Machine-learning estimates, not calculations

1. rhombohedral TlBiTe2(0001) with a cubic Laves phase ZrW2(111) overlayer: ML-r2SCAN+rVV10 (remark: this method failed a lab check: work of separation) work of separation (WoS) 2.13 J m⁻²
2. orthorhombic ZrPtGe(100) with a tetragonal TaO2(110) overlayer: ML-r2SCAN+rVV10 work of separation (WoS) 2.4 J m⁻²
3. t-ZrO2(001) with a hexagonal MoC(10-10) overlayer: ML-r2SCAN+rVV10 (remark: this method failed a lab check: work of separation) work of separation (WoS) 1.27 J m⁻²
4. trigonal Ti2O(10-10) with a monoclinic MoO2(010) overlayer: ML-r2SCAN+rVV10 work of separation (WoS) 4.65 J m⁻²
5. rhombohedral RbSmO2(10-14) with a B2 NdZn(110) overlayer: ML-r2SCAN+rVV10 (remark: this method failed a lab check: work of separation) work of separation (WoS) 1.2 J m⁻²
6. Be(0001) on CeO2(111) (fluorite structure): ML-r2SCAN+rVV10 (remark: this method failed a lab check: a work of adhesion's change between two substrates) interfacial cleavage energy 1.79 J m⁻²
7. orthorhombic SrSi6N8(100) with an orthorhombic V3B4(001) overlayer: ML-r2SCAN+rVV10 (remark: this method failed a lab check: work of separation) work of separation (WoS) 2.9 J m⁻²
8. cubic LuMg(110) with a B2 HoHg(110) overlayer: ML-r2SCAN+rVV10 work of separation (WoS) 2.39 J m⁻²
9. orthorhombic CaSO4(100) with a cubic Fe(110) overlayer: ML-r2SCAN+rVV10 (remark: this method failed a lab check: work of separation) work of separation (WoS) 0.58 J m⁻²
10. Os(0001) on La2SiO5(−101) (X1 oxyorthosilicate structure): ML-r2SCAN+rVV10 (remark: this method failed a lab check: a work of adhesion's change between two substrates) interfacial cleavage energy 1.33 J m⁻²
11. β-TeO3(10-11) with a rhombohedral InF3(0001) overlayer: ML-r2SCAN+rVV10 work of separation (WoS) 0.95 J m⁻²
12. P63/mmc Ti2GaN(0001) on Fm-3m PtIn2(110): ML-r2SCAN+rVV10 work of separation (WoS) 3.48 J m⁻²
13. Fd-3m LaRh2(100) on P-3m1 Ti2O(01-11): ML-r2SCAN+rVV10 work of separation (WoS) 3.75 J m⁻²
14. R3m Ga3PO7(11-20) on Pnma SrIn2O4(001): ML-r2SCAN+rVV10 work of separation (WoS) 2.28 J m⁻²
15. fcc Cu(111) with an orthorhombic Nb2B3(111) overlayer: ML-r2SCAN+rVV10 work of separation (WoS) 3.1 J m⁻²
16. monoclinic NbAs2(20-1) with a hexagonal AuSn(10-11) overlayer: ML-r2SCAN+rVV10 work of separation (WoS) 1.62 J m⁻²
17. CrB-type NiB(111) with a face-centered cubic Pd(110) overlayer: ML-r2SCAN+rVV10 work of separation (WoS) 3.71 J m⁻²
18. cubic Laves phase ScNi2(100) with a monoclinic TaSe3(001) overlayer: ML-r2SCAN+rVV10 work of separation (WoS) 2.49 J m⁻²
19. rhombohedral ZnTiO3(0001) with a cubic KCl(100) overlayer: ML-r2SCAN+rVV10 work of separation (WoS) 0.68 J m⁻²
20. tetragonal KAgO(110) with a hexagonal Ru(0001) overlayer: ML-r2SCAN+rVV10 (remark: this method failed a lab check: work of separation) work of separation (WoS) 0.89 J m⁻²
21. Cu(001) coating on CrB-structured YSi(111): ML-r2SCAN+rVV10 (remark: this method has passed no lab check, and failed one on pairs that react) interfacial cleavage energy 2.38 J m⁻²
22. Fm-3m TaC(100) on Imm2 Cu2SnTe3(010): ML-r2SCAN+rVV10 work of separation (WoS) 0.88 J m⁻²
23. face-centered cubic Ac(111) with a cubic VN(100) overlayer: ML-r2SCAN+rVV10 work of separation (WoS) 1.86 J m⁻²
24. cubic Co2MnSi(111) with a cubic TbHg(111) overlayer: ML-r2SCAN+rVV10 work of separation (WoS) 3.56 J m⁻²
25. hexagonal Sc5Ge3(10-10) with a body-centered cubic Li(110) overlayer: ML-r2SCAN+rVV10 work of separation (WoS) 1.67 J m⁻²
26. tetragonal CuGaS2(110) with a cubic Ar(110) overlayer: ML-r2SCAN+rVV10 work of separation (WoS) 0.15 J m⁻²
27. fcc Cu(110) with a CrB-type TaB(010) overlayer: ML-r2SCAN+rVV10 work of separation (WoS) 4.19 J m⁻²
28. tetragonal HgCdTe2(001) [zincblende (100)] with a CrB-type NiB(010) overlayer: ML-r2SCAN+rVV10 (remark: this method failed a lab check: work of separation) work of separation (WoS) 0.78 J m⁻²
29. cubic ZnTe(110) with a monoclinic CuAl(11-2) overlayer: ML-r2SCAN+rVV10 (remark: this method failed a lab check: work of separation) work of separation (WoS) 1.02 J m⁻²
30. cubic TlBr(110) with a cubic YZn(110) overlayer: ML-r2SCAN+rVV10 (remark: this method failed a lab check: work of separation) work of separation (WoS) 1.16 J m⁻²
31. β-Ta2N(0001) with a cubic LuMg(111) overlayer: ML-r2SCAN+rVV10 work of separation (WoS) 3.79 J m⁻²
32. P-421c Pd4S(001) on C2/m Ta2Te3(20-1): ML-r2SCAN+rVV10 work of separation (WoS) 1.61 J m⁻²